Within ML-HSE06 hybrid DFT, trigonal LuFe8Bi3O16F4 (No. 157) is found to have an estimated electronic band gap of 3.15 eV. Within ML-HSE06 hybrid DFT, monoclinic Cs12Te3Br4Cl2 (No. 11) is found to have an estimated electronic band gap of 2.58 eV. Within ML-HSE06 hybrid DFT, trigonal K3Sb2AlS6 (No. 164) is found to have an estimated electronic band gap of 2.25 eV. orthorhombic Cu2CdSiPo2S2 (No. 42) was studied in ML-GW (G0W0 from r2SCAN), where its estimated electronic band gap equals 0.52 eV. Within ML-HSE06 hybrid DFT, NaTaAgSbO6 (P-1) is found to have an estimated electronic band gap of 3.46 eV. triclinic AgAl(BrO3)4 (No. 2) was studied in ML-HSE06 hybrid DFT, where its estimated electronic band gap equals 3.44 eV. Within ML-HSE06 hybrid DFT, monoclinic Sc2GeSb6WO17 (No. 14) is found to have an estimated electronic band gap of 3.36 eV. tetragonal CdBi2S4 (No. 91) was studied in ML-HSE06 hybrid DFT, where its estimated electronic band gap equals 1.68 eV. Within ML-DD-r2SCANH with spin-orbit coupling, monoclinic Hf2N2Po (No. 11) is found to have an estimated electronic band gap of 1.30 eV. rhombohedral Pa2PuO7 (No. 166) was studied in ML-HSE06 hybrid DFT, where its estimated electronic band gap equals 2.94 eV. trigonal Pb2O(OH)2 (No. 164) was studied in ML-DD-r2SCANH with spin-orbit coupling, where its estimated electronic band gap equals 3.38 eV. Within ML-HSE06 hybrid DFT, trigonal SrSiTeO6 (No. 163) is found to have an estimated electronic band gap of 5.56 eV. Within ML-HSE06 hybrid DFT, triclinic K2Rb4NaCePbBr12 (No. 2) is found to have an estimated electronic band gap of 4.02 eV. Within ML-HSE06 hybrid DFT, orthorhombic ordered K1.2Na1.8Sb (No. 72) is found to have an estimated electronic band gap of 1.25 eV. Within ML-HSE06 hybrid DFT, CaMg2Mn2CdAs2P2 (P1) is found to have an estimated electronic band gap of 1.58 eV. monoclinic PrSc2GaSeO8 (No. 8) was studied in ML-GW (G0W0 from r2SCAN) (remark: 4f levels left out), where its estimated electronic band gap equals 5.27 eV. CeThTi6O16 (Pmmn) was studied in ML-HSE06 hybrid DFT, where its estimated electronic band gap equals 3.32 eV. Within ML-HSE06+D3, rhombohedral KNbSe2 (No. 160) is found to have an estimated electronic band gap of 1.16 eV. Within ML-HSE06 hybrid DFT, monoclinic Cr2MoF10 (No. 9) is found to have an estimated electronic band gap of 2.37 eV. tetragonal Rb2Ag4Zn2O5 (No. 136) was studied in ML-HSE06 hybrid DFT, where its estimated electronic band gap equals 2.17 eV. triclinic C16H10IrN4O2 (No. 2) was studied in ML-HSE06 hybrid DFT, where its estimated electronic band gap equals 1.95 eV. monoclinic TaNi9In2 (No. 14) was studied in ML-HSE06 hybrid DFT, where its estimated electronic band gap equals 0.00 eV. KAg3Se2 (Fd-3m) was studied in ML-HSE06 hybrid DFT, where its estimated electronic band gap equals 1.66 eV. Within ML-HSE06 hybrid DFT, RbLiMgSnSe4 (P2/c) is found to have an estimated electronic band gap of 1.83 eV. monoclinic Y4Bi2AmInS12 (No. 15) was studied in ML-HSE06 hybrid DFT, where its estimated electronic band gap equals 1.84 eV. Within ML-HSE06 hybrid DFT, tetragonal Sr2ThSi4O12 (No. 125) is found to have an estimated electronic band gap of 6.46 eV. Within ML-HSE06 hybrid DFT, monoclinic Cs2U2PuF6 (No. 12) is found to have an estimated electronic band gap of 0.00 eV. monoclinic Na2ZrGeO5 (No. 14) was studied in ML-DD-RSH-CAM with spin-orbit coupling, where its estimated electronic band gap equals 7.31 eV. Within ML-HSE06 hybrid DFT, tetragonal Pb2TiO6 (No. 136) is found to have an estimated electronic band gap of 1.92 eV. orthorhombic KBeHCl2 (No. 62) was studied in ML-HSE06 hybrid DFT, where its estimated electronic band gap equals 6.80 eV. Within ML-HSE06 hybrid DFT, orthorhombic RuW7Se8S8 (No. 39) is found to have an estimated electronic band gap of 0.97 eV. Within ML-HSE06 hybrid DFT, Rb3Sr2PaTe6 (Cm) is found to have an estimated electronic band gap of 2.12 eV.